Estimated by a model fitted to DFT

VB(010)/InTe(111) junction by ML-predicted r2SCAN+rVV10 → work of separation (WoS) 2.5 J m-2